Calculated results with some random noise added

Formula  Space group  System  Theory  Remark  Result
m-zirconia  -  Si-C pair (Si(Zr)–C(O))  approximate HSE06  the host may rearrange around C_O(+4)  E_bind (energy cost of separating the pair) for C(O)^{+4} + Si(Zr)^{0} → (C(O)–Si(Zr))^{+4} 3.28 eV
diamond cubic Si  Fd-3m  S on Si's site next to interstitial Ni  approximate HSE06  -  E_bind (energy cost of separating the pair) for neutral defects 0.17 eV
bixbyite indium oxide  Ia-3  O-O pair (O(i)–O(i))  approximate HSE06  -  E_bind (energy cost of separating the pair) for Fermi level at the host's own trapped hole's level -1.5 eV
beta-gallium oxide  -  S-Ge pair (S(O)–Ge(Ga))  approximate HSE06  -  E_bind (energy cost of separating the pair) for Fermi energy at mid-gap -0.15 eV
diamond-cubic Ge  Fd-3m  Bi on Ge's site next to P on Ge's site  approximate HSE06  -  E_bind (energy cost of separating the pair) for Fermi energy at the valence band edge -0.65 eV
HfZrO4  Pc  La on Zr's site next to Sc on Hf's site, an ordered alloy  approximate HSE06  the host may rearrange around La_Zr–Sc_Hf(+1)  (+1/0) level relative to the valence band maximum 0.54 eV
polar orthorhombic hafnium oxide  Pca21  N-C pair (N(O)–C(O))  approximate HSE06  -  E_bind (energy cost of separating the pair) for C(O)^{0} + N(O)^{-1} → (C(O)–N(O))^{-1} 1.22 eV
2H-WS2  P63/mmc  vacancy of W next to a vacancy of W  approximate HSE06  v_W–v_W(-2) may not be converged  E_bind (energy cost of separating the pair) for Fermi energy at mid-gap 1.95 eV
4H-silicon carbide  -  Mg-C pair (Mg(Si)–C(Si))  approximate HSE06  -  E_bind (energy cost of separating the pair) for C(Si)^{0} + Mg(Si)^{+1} → (C(Si)–Mg(Si))^{+1} 0.46 eV
cubic Sc2O3  Ia-3  Mg on Sc's site next to Mg on Sc's site  approximate HSE06  -  E_bind (energy cost of separating the pair) for neutral defects 0.42 eV
A-lanthanum oxide  -  N-N pair (N(O)–N(O))  approximate HSE06  N_O–N_O(+4) may not be converged; the host may rearrange around N_O(+2); a level of N_O–N_O may be missing  E_bind (energy cost of separating the pair) for N(O)^{+2} + N(O)^{+2} → (N(O)–N(O))^{+4} 3.85 eV
2H-MoS2  P63/mmc  F on S's site next to Nb on Mo's site  approximate HSE06  -  E_bind (energy cost of separating the pair) for F(S)^{0} + Nb(Mo)^{-1} → (F(S)–Nb(Mo))^{-1} 0.41 eV
CaF2 (calcium fluoride)  Fm-3m  vacancy-Na pair (Va(F)–Na(Ca))  approximate HSE06  -  E_bind (energy cost of separating the pair) for Na(Ca)^{-1} + Va(F)^{+1} → (Na(Ca)–Va(F))^{0} 0.79 eV
ZnO  P63mc  Ag migration by the interstitial mechanism, wurtzite, charge +1  approximate HSE06  -  migration energy in the (0 0 1) plane 0.15 eV
AlN (aluminum nitride)  -  vacancy-Y pair (Va(Al)–Y(Al))  approximate HSE06  Y_Al–v_Al(+1) can rearrange into a lower defect; Y_Al–v_Al can rearrange into a lower defect; the host may rearrange around Y_Al–v_Al(+1)  (+1/0) level relative to the valence band maximum 0.46 eV
InP (indium phosphide)  -  interstitial Pt (Pt(i)) diffusion, +1 charge state, unpaired electrons: 1  approximate r2SCAN  -  migration barrier in all three dimensions 1.24 eV